These calculated values have been blurred a little, so none is exact.

For C incorporated on the O sublattice next to C incorporated on the O sublattice in monoclinic zirconium oxide (remark: C_O–C_O(+8) has rearranged away from the named sites; C_O–C_O(+8) may not be converged; the host may rearrange around C_O(+4); a level of C_O–C_O may be missing), we find the approximate r²SCAN E$_{bind}$ (positive if bound) for C$_{O}$[4+] + C$_{O}$[4+] ⇌ (C$_{O}$-C$_{O}$)[8+] to be -1.33 eV.
What does approximate PBE0 give for the E$_{bind}$ (positive if bound) for N$_{O}$[2+] + H$_{i}$[+] ⇌ (N$_{O}$-H$_{i}$)[3+] of N incorporated on the O sublattice next to H in an interstitial position in cubic yttrium(III) oxide (Ia$\bar{3}$)? about -0.30 eV.
The approximate HSE06 result for the energy at the top of the highest solute-atom jump of vacancy-assisted diffusion of substitutional Ge on Sc sites in bixbyite scandium(III) oxide (q = -2) is 1.90 eV.
Next is F as an interstitial at the interface of GaAs on Ge(001) (1.55×10¹⁴ per cm²), where approximate r²SCAN puts the interface segregation energy with respect to a bulk-like site in GaAs at -0.3 eV.
Applied to Li incorporated on the Zn sublattice next to an O vacancy defect in B4 zinc(II) oxide, approximate HSE06 gives the metastable E(0/−) - E$_{VBM}$ as 1.80 eV.
Based on approximate r²SCAN, the migration energy along [0 0 1] for vacancy-assisted diffusion of substitutional W on Ta sites in WC-type tantalum mononitride is estimated at 4.18 eV.
We consider Be$_{i}$ migration in monoclinic hafnium dioxide (q = +2), for which the approximate HSE06 migration energy along [0 0 1] is about 0.67 eV.
In this work, the ΔE$_{seg}$ per defect for a Σ9(114) boundary in molybdenum with oxygen replacing the host atom at the tightly packed site at the approximate r2SCAN (Ansatz, on a learned potential's structure, mesh ang: 32) level is about -1.78 eV.
